Crystal; Space group; System; Method; VBM depth below vacuum [eV]
Tl3BTe3 (10-10); P6_3/m; -; ML-DFT-r2SCAN; 4.46
BaCeN2 (10-10); P6_3/mmc; -; ML-DFT-r2SCAN; 2.08
In2Mo3O12; P21/c; (010) surface; ML-r2SCAN+rVV10; 8.52
Cs4WS5 (100); P2_13; -; ML-r2SCAN+rVV10; 3.75
ordered CdP0.5As0.5 (001); P2_12_12_1; -; ML-r2SCAN+rVV10; 4.75
Hf(CH5P3)6(BH4)2 (01-18); R-3; -; ML-r2SCAN+rVV10; 4.83
Lu2BiO3Br3 (001); P2_1/m; -; ML-DFT-r2SCAN; 7.47
Pt2B2O7 (110); Imma; -; ML-DFT-r2SCAN; 6.89
K2FeO2 (001); C2/m; -; ML-DFT-r2SCAN; 1.58
Sr2ZnGe2O7; P-421m; (101) surface; ML-DFT-r2SCAN; 5.78
CuZn2V2O8 (01-1); P-1; -; ML-r2SCAN+U+rVV10; 7.49
H13C8N6O7; Pna21; (100) surface; ML-DFT-r2SCAN; 6.05